Estimated by a model fitted to DFT

When a Mn atom occupying a Si site next to an extra, interstitial H atom in silicon is calculated with ML-predicted HSE06, the association energy for Mn_Si(0) + H_i(-1) → Mn_Si–H_i(-1) is 0.96 eV.
We ran ML-estimated r2SCAN on the interstitial P atom in the +5 charge state in Y2O3 (bixbyite) and found that its migration enthalpy is 2.98 eV.
When Na at a site normally held by Hf and the C-on-O substitution side by side in HfZrO4 (Pc) (an ordered alloy) is calculated with ML-estimated HSE06, the energy gain upon C_O(+6) + Na_Hf(-1) → C_O–Na_Hf(+5) is 3.13 eV.
When substitutional Al on the Ga site with Se occupying one As site as its nearest neighbour in zinc-blende GaAs (F-43m) is calculated with surrogate HSE06, the binding energy with pair and constituents neutral is 0.03 eV.
When W atom at an interstitial site with charge +4 in In2O3 (Ia-3) (bixbyite) is calculated with ML-estimated HSE06, the migration barrier is 1.63 eV.
When an extra, interstitial N atom beside Mo substituting for Ga in wurtzite GaN is calculated with surrogate HSE06 (remark: shallow levels aren't counted), the ε(0/-1) referenced to the valence band edge is 3.07 eV.
We ran ML-HSE06 on Y(i) with charge +3 in Al2O3 (R-3c) (corundum) and found that its activation energy for migration is 3.73 eV.
We ran ML-estimated HSE06 on the F_C-Mg_C complex in diamond (C) (remark: shallow levels aren't counted) and found that its thermodynamic 0/-1 level above the valence band is 2.03 eV.
When interstitial H, q = -1 in tetragonal SrTiO3 is calculated with ML-predicted HSE06, the kinetic barrier to long-range diffusion is 0.9 eV.
We ran ML-estimated HSE06 on a nearest-neighbor pair of an extra, interstitial Ni atom and substitutional Mg on the Ga sublattice in zinc-blende GaSb and found that its binding energy (positive if they attract) (Fermi level at the valence band's top) is 0.27 eV.
When a nearest-neighbor pair of a missing hafnium atom and carbon at a hafnium site in HfSiO4 (I41/amd) is calculated with surrogate HSE06, the binding energy (positive if they attract) (C_Hf(0) + v_Hf(-2) → C_Hf–v_Hf(-2)) is 1.46 eV.
When I at an O site beside Ag at a Zn site in InGaZnO4 (P2/m) (an ordered alloy) is calculated with ML-estimated HSE06, the binding energy of the complex formed via Ag_Zn(-1) + I_O(+1) → Ag_Zn–I_O(0) is 0.75 eV.
We ran estimated HSE06 on Mn in place of one Ge atom beside F at an O site in quartz-type GeO2 and found that its binding energy of the +1 complex is 0.48 eV.
We ran ML-predicted HSE06 on a complex of F occupying one O site and Al on the Cu sublattice at nearest-neighbour separation in Cu2O (Pn-3m) and found that its binding energy (positive if they attract) (Al_Cu(+1) + F_O(0) → Al_Cu–F_O(+1)) is 1.31 eV.
When Na at an interstitial site in the first coordination shell of a single Ta atom replacing Hf in m-HfO2 is calculated with surrogate HSE06, the binding energy of the +2 complex is -0.11 eV.
When B_Ga bound to a nearest-neighbour Ga vacancy in the -3 charge state in GaP (zinc-blende) is calculated with ML-estimated HSE06, the diffusion barrier is 2.4 eV.
We ran ML-predicted HSE06 on a nearest-neighbor pair of indium on the aluminum site and substitutional carbon on the oxygen sublattice in rhombohedral LaAlO3 and found that its binding energy for all-neutral constituents is 0.31 eV.
We ran ML-predicted HSE06 on the Nb_Ga-V_Ga complex in β-Ga2O3 (remark: shallow levels aren't counted) and found that its 0/-1 thermodynamic level (from VBM) is 1.49 eV.
When the interstitial Ta atom [0] in ZrO2 (P21/c) (monoclinic) is calculated with surrogate HSE06, the hopping barrier for long-range diffusion is 2.72 eV.
When H on C moving with a neighbouring V_C in charge state -1 in SiC (P63mc) (4H) is calculated with ML-r2SCAN, the rate-limiting migration barrier is 2.95 eV.
We ran surrogate HSE06 on Se migration by the vacancy mechanism in InP (F-43m) (zinc-blende, on P's site, paired with a vacancy of P, charge -2) and found that its diffusion barrier is 2.51 eV.
We ran surrogate HSE06 on K on B's site next to Ta on B's site in cubic BAs and found that its binding energy of the pair in charge state 0 is 1.27 eV.
When Ge substituting for W and an interstitial N atom on neighbouring sites in bulk 2H-WSe2 is calculated with ML-predicted HSE06, the equilibrium binding energy at the conduction band's bottom is -0.01 eV.
We ran ML-estimated HSE06 on a Fe atom occupying a Be site paired with a V_O vacancy in wurtzite BeO (P63mc) and found that its binding energy (positive if they attract) (Fe_Be(0) + v_O(+2) → Fe_Be–v_O(+2)) is 1.36 eV.
We ran ML-estimated HSE06 on vacancy-mediated B diffusion in MgO (Fm-3m) (rock-salt, on Mg's site, paired with a vacancy of Mg, charge -1) and found that its energy barrier for diffusion (excluding formation) is 2.14 eV.
We ran ML-predicted r2SCAN on O substituting Au and migrating via a Au vacancy in Au (Fm-3m) (fcc) and found that its long-range migration barrier is 0.41 eV.
We ran ML-r2SCAN on B_int, q = +1 in ZnO (P63mc) (wurtzite) and found that its rate-limiting migration barrier is 1.05 eV.
When the first-neighbour pair formed by the Mn_Si substitutional defect and a vacancy left by a missing Si atom in β-Si3N4 is calculated with ML-predicted HSE06, the binding energy when E_F lies at mid-gap is 0.53 eV.
When Cu migration by the vacancy mechanism in NiSi2 (Fm-3m) (fluorite-type, on Si's site, paired with a vacancy of Si) is calculated with ML-r2SCAN, the migration barrier is 1.69 eV.
When Ge at a site normally held by Sn adjacent to an empty Sn lattice site in tetragonal rutile SnO2 is calculated with ML-predicted HSE06 (remark: shallow levels aren't counted), the ε(-3/-4) referenced to the valence band edge is 2.6 eV.
We ran surrogate r2SCAN on N substituting Mo and migrating via a Mo vacancy in Mo (Im-3m) (bcc) and found that its rate-limiting migration barrier is 1.45 eV.
When Lu on the Ca site next to a vacancy on the F site in CaF2 (Fm-3m) is calculated with surrogate HSE06, the binding energy of the complex formed via Lu_Ca(+1) + v_F(-1) → Lu_Ca–v_F(0) is 1.36 eV.